ML-r²SCAN gives a neutral In vacancy in NiInF6 (space group R-3) (In-rich) an E_f of 11.55 eV. ML-r²SCAN gives a neutral missing Ni atom (VNi) in Zn5Ni6La3 (space group No. 71) (Ni-rich conditions) an E_f of 0.68 eV. ML-r²SCAN predicts that a neutral missing Se atom (VSe) in AlLiGeSe4 (space group No. 82) (Se-rich conditions) has an E_f of 2.19 eV. ML-r²SCAN predicts that a neutral missing Fe atom (VFe) in PtFeSc2 (space group No. 225) (Fe-rich conditions) has an E_f of -0.02 eV. ML-r²SCAN gives a neutral missing Sn atom (VSn) in SnNiCuS4 (space group No. 74) (Sn-rich conditions) an E_f of 3.58 eV. ML-r²SCAN predicts that a neutral missing Pr atom (VPr) in Sn2ScZrPr2Ge4 (space group No. 3) (Pr-rich conditions) has an E_f of 4.11 eV. ML-r²SCAN predicts that a neutral missing Ta atom (Va_Ta) in V5TaBiGdO18 (space group No. 1) (Ta-rich conditions) has an E_f of 15.29 eV. ML-r2SCAN+U gives a neutral missing O atom (VO) in C16H12CdN6O4 (space group No. 15) (O-rich conditions) an E_f of 2.73 eV. ML-r²SCAN gives a neutral missing Pd atom (VPd) in PdMnAs (space group No. 11) (Pd-rich conditions) an E_f of 0.70 eV. ML-r²SCAN predicts that a neutral missing N atom (VN) in Hf4ZnN3 (space group No. 194) (N-rich conditions) has an E_f of 3.60 eV. ML-r²SCAN predicts that a neutral missing Pt atom (VPt) in Ir4Pt4Sr (space group No. 86) (Pt-rich conditions) has an E_f of 1.51 eV. ML-r²SCAN gives a neutral missing O atom (VO) in Zn8Be30Li2O39 (space group No. 123) (O-rich conditions) an E_f of 5.21 eV.